# Approximate values from a learned model (not calculations)

Calculations on VCaSi2O7 [Cmcm] with ML-r²SCAN+U and HSE06 yield a static permittivity of 8.
Calculations on InGeSnP [P-42c] with ML-r²SCAN+rVV10 yield a static permittivity of 17.
Calculations on Pa2Rb11Sb3Se10O5 [P3m1] with ML-r²SCAN+rVV10 yield a static permittivity of 9.
With ML-r2SCAN meta-GGA, we obtain for Rb2CdP2O7 [Cmme] a static permittivity of 7.
Calculations on BaTa2N4 [P21] with ML-HSE06 hybrid DFT yield a static permittivity of 13.
Calculations on AlScSiO5 [Pnnm] with ML-r2SCAN meta-GGA yield a static permittivity of 9.
With ML-r²SCANh, we obtain for CaCr2P4O14 [P1] a static permittivity of 8.
With ML-r²SCANh, we obtain for RuSn16Zr6InO48 [P-31m] a static permittivity of 18.
With ML-r²SCANh, we obtain for SnCd2SiP4 [I-4] a static permittivity of 12.
Calculations on cubic double perovskite InSr2SbO6 with ML-r²SCAN+U and HSE06 yield a static permittivity of 20.
With ML-r²SCAN and r²SCAN+rVV10, we obtain for C6H6VCl2N2O [Pc] a static permittivity of 4.4.
With ML-r2SCAN meta-GGA, we obtain for Mg6Sr2BaSb6 [P-3m1] a static permittivity of 15.